## Sr7HfN6(111) (space group #60), from the bulk band edges
ML-r2SCAN meta-GGA results
ionization potential: 2.00 eV

## Gd2Zr2SnSbC2 (space group #160)
ML-r2SCAN meta-GGA results
estimated band gap: 0.00 eV

## amorphous bismuth tellurium tantalum silicon oxide (Bi0.61Te0.29Ta0.06Si0.04O1.725)
ML-r2SCAN with HSE06's shift results
remark: a learned potential made the glass; this method failed a lab check
estimated Tauc gap: 3.50 eV

## monolayer α-In2Se3 (octahedral In down) on Au(111)
ML-r2SCAN+rVV10 results
unrelaxed work of separation: 0.72 J/m²

## Cu2MgSiTe3S (space group Cm), Al on Si's site
ML-HSE06 hybrid DFT results
remark: further charges may be stable
transition level above valence band (0/-1): 0.04 eV

## In0.375Al0.625As0.3125Sb0.6875/In0.25Al0.75As0.25Sb0.75 interface, coherently strained to (001)-oriented InAs0.8125Sb0.1875
ML-HSE06 with spin–orbit coupling results
remark: this method failed a lab check
electron barrier from the first layer into the second: 0.22 eV

## amorphous Si25.7Y13.8O37.5N23
ML-r2SCAN meta-GGA results
remark: a learned potential made the glass
estimated gap with tail states: 3.54 eV

## Na2PbPuS4 (space group #10), sulfur interstitial migration, path: the easiest
ML-HSE06 on a learned potential's paths results
migration barrier: 0.55 eV

## In(NO3)3·6H2O (space group #2)
ML-r2SCAN+rVV10 results
formation energy: -0.91 eV/atom

## Ca3ZrGe4S13 (space group #143)
ML-HSE06 hybrid DFT results
electronic permittivity: 5.44

## N in Pd at 450 K
ML-r2SCAN meta-GGA results
free energy of segregation to grain boundaries: -0.41 eV

## BaCu4Ni8 (space group #139)
ML-r2SCAN, quasi-harmonic to first order results
mean linear thermal expansion at 300 K by r2SCAN: 14.1 10⁻⁶/K

## RbSmO2 (space group #166)
ML-r2SCANh results
remark: 4f levels left out
estimated band gap: 4.81 eV

## NbV2As3O6 (space group #185)
ML-r2SCAN+U results
remark: without LO-TO splitting
highest zone-center phonon: 758 cm-1

## VRh3 (space group Pm-3m), (110) surface
ML-DFT-LDA results
work function: 4.64 eV

## GdTaO4(310) (space group #36)
ML-RPBE results
adsorption energy of O by RPBE: 2.29 eV

## P63/mmc TaS2(0001) on P4bm Ba2TiSi2O8(100)
ML-r2SCAN+rVV10 with HSE06 band edges results
remark: this method failed a lab check
electron barrier: 2.34 eV

## K6MgCd2Te6O18 (space group #166)
ML-HSE06 hybrid DFT results
estimated band gap: 4.60 eV

## AgNa3Br4 (space group #31)
ML-r2SCAN meta-GGA results
shear modulus: 4.49 GPa

## KRbBe4Al2Te8 (space group #37)
ML-HSE06 hybrid DFT results
estimated band gap: 2.56 eV

## CaZrxHf1−xO3 (x = 0.5)/LaAlxLu1−xO3 (x = 0.25) interface, coherently strained to (001)-oriented Ba0.5Pb0.5TiO3
an ML model of a dielectric-dependent hybrid with spin–orbit coupling results
remark: this method failed a lab check
hole barrier from the first layer into the second: -0.95 eV

## GdCr4CuBS9 (space group #2)
ML-r2SCAN meta-GGA results
formation energy: -1.06 eV/atom

## Hf2AlCo9 (space group R-3m), (01-18) surface
ML-r2SCAN meta-GGA results
work function: 4.30 eV

## potassium zinc fluoride (110) grown on bcc tungsten(110)
ML-r2SCAN+rVV10 results
remark: this method failed a lab check
work of separation: 1.48 J/m²

## Bi3Ta deposited on a-HfSiO4
ML-r2SCAN meta-GGA results
remark: a learned potential made the glass; this method failed a lab check
effective work function: 4.45 eV

## amorphous Ge-Se-Te (40 at.% Se and 16 at.% Te, balance Ge)
ML-r2SCAN with HSE06's shift results
remark: a learned potential made the glass; this method failed a lab check
estimated Tauc gap: 0.79 eV

## GaSr deposited on a-ZrO2
ML-r2SCAN meta-GGA results
remark: a learned potential made the glass
unrelaxed work of separation: 2.48 J/m²

## Au3HfTe4(311) (space group #215)
ML-r2SCAN meta-GGA results
adsorption energy of H by r2SCAN: -0.03 eV

## CaCrHf(PO4)3 (space group R3c)
ML-r2SCAN+U and HSE06 results
static dielectric constant: 8.6

## BaAu2NbS4(010) (space group #8)
an ML model of the study of adsorption in HSE06+D4 (starting from r2SCAN's structures) results
adsorption energy of H by HSE06+D4: -0.16 eV

## GeB2As4O11 (space group #5)
ML-HSE06 hybrid DFT results
estimated band gap: 5.59 eV

## V2GaAl20(010) (space group #61)
an ML model of the study of adsorption in HSE06 (starting from r2SCAN's structures) results
adsorption energy of C by HSE06: 2.29 eV